Estimates for ideal, clean interfaces

[surrogate r2SCAN+rVV10] F-43m NbFeSb(100) on P4/nmm WO3(001): work of separation per unit area = 1.42 J m⁻²
[surrogate r2SCAN+rVV10] Pbcn Rh2S3(100) on F-43m LiAlSi(100): work of separation per unit area = 2.6 J m⁻²
[surrogate r2SCAN+rVV10] Pt(110) on BaO₂(001) (remark: this method failed a lab check: work of separation): work of separation per unit area = 1.09 J m⁻²
[surrogate r2SCAN+rVV10] Sr(111) on RuO2(110) (rutile structure) (remark: this method has passed no lab check, and failed one on pairs that react): interface separation energy = 3.36 J m⁻²
[surrogate r2SCAN+rVV10] Ti₂O(011̄1) on Co₂FeSi(110): work of separation per unit area = 3.85 J m⁻²
[surrogate r2SCAN+rVV10] PtTe₂(0001) on Mo₂C(101): work of separation per unit area = 2.12 J m⁻²
[surrogate r2SCAN+rVV10] Fe₂B(001) on K₂PtS₂(001) (remark: this method failed a lab check: work of separation): work of separation per unit area = 0.34 J m⁻²
[surrogate r2SCAN+rVV10] Mo(111) on Nb₃Au(111): work of separation per unit area = 5.6 J m⁻²
[surrogate r2SCAN+rVV10] FePt(001) on RuB₂(110): work of separation per unit area = 4.6 J m⁻²
[surrogate r2SCAN+rVV10] Ccce AuSn4(010) on Fm-3m Pb(111): work of separation per unit area = 0.96 J m⁻²
[surrogate r2SCAN+rVV10] AgScO₂(0001) on ScPO₄(100): work of separation per unit area = 0.69 J m⁻²
[surrogate r2SCAN+rVV10] Bi₂Ru₂O₇(111) on Cd₂GeAs₄(100) (remark: this method failed a lab check: work of separation): work of separation per unit area = 1.21 J m⁻²
[surrogate r2SCAN+rVV10] Al3Sc(111) on WO2(111) (tugarinovite structure) (remark: this method has passed no lab check, and failed one on pairs that react): interface separation energy = 1.88 J m⁻²
[surrogate r2SCAN+rVV10] Au(111)/BaO-terminated BaTiO₃(001) stack (remark: this method failed a lab check: a work of adhesion's change between two substrates): interface separation energy = 0.76 J m⁻²
[surrogate r2SCAN+rVV10] Zr₃Si(110) on HfW₂(110): work of separation per unit area = 5.08 J m⁻²
[surrogate r2SCAN+rVV10] Bi(0001)/ReO₃(110) stack (remark: this method has passed no lab check, and failed one on pairs that react): interface separation energy = 0.4 J m⁻²
[surrogate r2SCAN+rVV10] Ag(001)/MgB₂(101̄1) stack (remark: this method has passed no lab check, and failed one on pairs that react): interface separation energy = 2.02 J m⁻²
[surrogate r2SCAN+rVV10] Ba₃SnO(100) on MgPd(100): work of separation per unit area = 2.11 J m⁻²
[surrogate r2SCAN+rVV10] TaIr₃(100) on CoSi₂(111): work of separation per unit area = 4.67 J m⁻²
[surrogate r2SCAN+rVV10] LaZn(110) on PaAs(100): work of separation per unit area = 1.67 J m⁻²
[surrogate r2SCAN+rVV10] ScPt₃(100) on Pd₂₀Te₇(112̄0): work of separation per unit area = 3.16 J m⁻²
[surrogate r2SCAN+rVV10] P4/mmm CuAu(001) on P63/mmc K3Bi(0001) (remark: this method failed a lab check: work of separation): work of separation per unit area = 1.15 J m⁻²
[surrogate r2SCAN+rVV10] ZrSi₂(010) on MoP(0001): work of separation per unit area = 5.29 J m⁻²
[surrogate r2SCAN+rVV10] ScS(100) on HfS₂(0001) (remark: this method failed a lab check: work of separation): work of separation per unit area = 0.72 J m⁻²
[surrogate r2SCAN+rVV10] tetragonal MoO₂(100) on Pd₇Se₂(001): work of separation per unit area = 0.85 J m⁻²
[surrogate r2SCAN+rVV10] NiAl(110) on Ni₂In₃(101̄0): work of separation per unit area = 2.39 J m⁻²
[surrogate r2SCAN+rVV10] TlAlF₄(001) on LaN(100): work of separation per unit area = 0.55 J m⁻²
[surrogate r2SCAN+rVV10] I4/mcm Hf2Si(211) on P-3m1 Ac2O3(0001) (remark: this method failed a lab check: work of separation): work of separation per unit area = 1.65 J m⁻²
[surrogate r2SCAN+rVV10] Ta₃B₂(100) on Ni(100): work of separation per unit area = 4.81 J m⁻²
[surrogate r2SCAN+rVV10] TaRu(101) on VRh₃(100): work of separation per unit area = 5.16 J m⁻²
[surrogate r2SCAN+rVV10] Fm-3m Ir(110) on R3m InSe(0001) (remark: this method failed a lab check: work of separation): work of separation per unit area = 1.46 J m⁻²
[surrogate r2SCAN+rVV10] Gd₃BiO₃(100) on CuSbS₂(001): work of separation per unit area = 0.98 J m⁻²